Learned estimates of DFT results for possibly hypothetical materials (not simulated directly):

Crystal & Functional & Remark & Result \\
\hline
β-(Al$_{x}$Ga$_{1-x}$)$_{2}$O$_{3}$ (x = 0.625)/β-Al$_{0.5}$In$_{0.25}$Ga$_{1.25}$O$_{3}$ heterostructure, pseudomorphic on β-Al$_{0.5}$Ga$_{1.5}$O$_{3}$(001) & an ML model of a dielectric-dependent hybrid with spin–orbit coupling & this method failed a lab check & ΔE$_{c}$ (β-Al$_{0.5}$In$_{0.25}$Ga$_{1.25}$O$_{3}$ relative to β-Al$_{1.25}$Ga$_{0.75}$O$_{3}$) -0.98 eV \\
Ca$_{x}$Pb$_{1-x}$HfO$_{3}$ (x = 0.5)/SrTi$_{x}$Ge$_{1-x}$O$_{3}$ (x = 0.25) heterostructure, pseudomorphic on NdGaO$_{3}$(001) & an ML model of a dielectric-dependent hybrid with spin–orbit coupling & this method failed a lab check & ΔE$_{c}$ (SrTi$_{0.25}$Ge$_{0.75}$O$_{3}$ relative to Ca$_{0.5}$Pb$_{0.5}$HfO$_{3}$) -1.20 eV \\
KTaO3/LaScO3 on NdScO3(001) & an ML model of a dielectric-dependent hybrid with spin–orbit coupling & this method failed a lab check & ΔE$_{c}$ (LaScO$_{3}$ relative to KTaO$_{3}$) 2.53 eV \\
NaSbO$_{3}$/KNb$_{x}$Sb$_{1-x}$O$_{3}$ (x = 0.5) heterostructure, pseudomorphic on Sr$_{0.5}$Ca$_{0.5}$HfO$_{3}$(001) & an ML model of a dielectric-dependent hybrid with spin–orbit coupling & this method failed a lab check & ΔE$_{c}$ (KNb$_{0.5}$Sb$_{0.5}$O$_{3}$ relative to NaSbO$_{3}$) 1.69 eV \\
BaSnO$_{3}$/BaHf$_{x}$Ge$_{1-x}$O$_{3}$ (x = 0.75) heterostructure, pseudomorphic on PbHf$_{0.25}$Sn$_{0.75}$O$_{3}$(001) & an ML model of a dielectric-dependent hybrid with spin–orbit coupling & this method failed a lab check & ΔE$_{c}$ (BaHf$_{0.75}$Ge$_{0.25}$O$_{3}$ relative to BaSnO$_{3}$) 2.96 eV \\
LaAl$_{x}$Lu$_{1-x}$O$_{3}$ (x = 0.5)/CaZrO$_{3}$ heterostructure, pseudomorphic on KNbO$_{3}$(001) & an ML model of a dielectric-dependent hybrid with spin–orbit coupling & this method failed a lab check & ΔE$_{c}$ (CaZrO$_{3}$ relative to LaAl$_{0.5}$Lu$_{0.5}$O$_{3}$) -1.11 eV \\
PbTiO3/Ba0.5Sr0.5TiO3 on Ba0.5Pb0.5Hf0.75Ti0.25O3(001) & an ML model of a dielectric-dependent hybrid with spin–orbit coupling & this method failed a lab check & ΔE$_{c}$ (Ba$_{0.5}$Sr$_{0.5}$TiO$_{3}$ relative to PbTiO$_{3}$) 0.07 eV \\
β-Al$_{0.25}$In$_{0.5}$Ga$_{1.25}$O$_{3}$/β-Al$_{1.5}$In$_{0.25}$Ga$_{0.25}$O$_{3}$ heterostructure, pseudomorphic on β-Al$_{0.5}$In$_{0.25}$Ga$_{1.25}$O$_{3}$(001) & an ML model of a dielectric-dependent hybrid with spin–orbit coupling & this method failed a lab check & ΔE$_{c}$ (β-Al$_{1.5}$In$_{0.25}$Ga$_{0.25}$O$_{3}$ relative to β-Al$_{0.25}$In$_{0.5}$Ga$_{1.25}$O$_{3}$) 1.02 eV \\